Estimates, from a fitted model

For each compound: ML-estimated bulk modulus [GPa]; ML-estimated formation enthalpy [eV/atom]; ML-estimated indentation hardness [GPa]
OsCd2 114 0.22 2.7
Co2Ir2S7 118 -0.53 7.8
Nd0.1Sb1.9Te3 36.3 -0.19 0.71
CsAlGeO4 46.1 -2.62 5.6
TeS2O9 21.4 -1.20 3.0
RbNaAgC4N5 16.5 0.04 1.3
Sr3Dy0.8Ho0.2RhO6 127 -2.87 7.7
BaNaF3 55 -3.71 1.0